Estimated by a model fitted to DFT

estimated r2SCAN+rVV10 gives WC(10-11) [P-6m2] on a Ca<sub>2</sub>Ge(001) [Pnma] substrate (remark: this method failed a lab check: work of separation) an ideal work of separation (W<sub>sep</sub>) of 2.09 J/m².

estimated r2SCAN+rVV10 gives Bi(0001) on Si2N2O(010) (sinoite structure) (remark: this method failed its lab check) a separation work of 0.43 J/m².

estimated r2SCAN+rVV10 gives W<sub>5</sub>Si<sub>3</sub>(110) [I4/mcm] on a FeCo(110) [Pm-3m] substrate an ideal work of separation (W<sub>sep</sub>) of 4.53 J/m².

estimated r2SCAN+rVV10 gives NaI(110) [Fm-3m] on a CaBr<sub>2</sub>(100) [Pnnm] substrate an ideal work of separation (W<sub>sep</sub>) of 0.36 J/m².

estimated r2SCAN+rVV10 gives Ni(111) on LaPO4(001) (monazite structure) (remark: this method failed a lab check: a work of adhesion's change between two substrates) a separation work of 0.94 J/m².

estimated r2SCAN+rVV10 gives F-43m GaP(110) on P63/mmc TlInS2(10-12) an ideal work of separation (W<sub>sep</sub>) of 0.84 J/m².

estimated r2SCAN+rVV10 predicts that NbB(001) [Cmcm] on an YCu<sub>5</sub>(11-21) [P6/mmm] substrate has an ideal work of separation (W<sub>sep</sub>) of 3.66 J/m².

estimated r2SCAN+rVV10 predicts that YPtSb(110) [F-43m] on a BeF<sub>2</sub>(01-11) [P3<sub>1</sub>21] substrate has an ideal work of separation (W<sub>sep</sub>) of 1.05 J/m².

estimated r2SCAN+rVV10 gives Cmcm ScSi(111) on Fm-3m Ir(111) an ideal work of separation (W<sub>sep</sub>) of 4.43 J/m².

estimated r2SCAN+rVV10 predicts that a film of Sr(111) on TiB(210) (remark: this method has passed no lab check, and failed one on pairs that react) has a separation work of 1.79 J/m².

estimated r2SCAN+rVV10 gives LaCd(100) [Pm-3m] on a TiGa<sub>3</sub>(112) [I4/mmm] substrate an ideal work of separation (W<sub>sep</sub>) of 2.36 J/m².

estimated r2SCAN+rVV10 gives FePt(001) [P4/mmm] on a Cu<sub>2</sub>CdGeTe<sub>4</sub>(103) [I-42m] substrate (remark: this method failed a lab check: work of separation) an ideal work of separation (W<sub>sep</sub>) of 2.52 J/m².

estimated r2SCAN+rVV10 gives W<sub>2</sub>B(001) [I4/mcm] on a PrN(100) [Fm-3m] substrate (remark: this method failed a lab check: work of separation) an ideal work of separation (W<sub>sep</sub>) of 3.06 J/m².

estimated r2SCAN+rVV10 predicts that MnAl(001) [P4/mmm] on a Li<sub>3</sub>NbO<sub>4</sub>(100) [I-43m] substrate (remark: this method failed a lab check: work of separation) has an ideal work of separation (W<sub>sep</sub>) of 1.33 J/m².

estimated r2SCAN+rVV10 predicts that Pt(111) [Fm-3m] on an AgGaSe<sub>2</sub>(110) [I-42d] substrate (remark: this method failed a lab check: work of separation) has an ideal work of separation (W<sub>sep</sub>) of 1.72 J/m².

estimated r2SCAN+rVV10 gives MoO<sub>2</sub>(010) [P2<sub>1</sub>/c] on a HfIr<sub>3</sub>(110) [Pm-3m] substrate an ideal work of separation (W<sub>sep</sub>) of 2.44 J/m².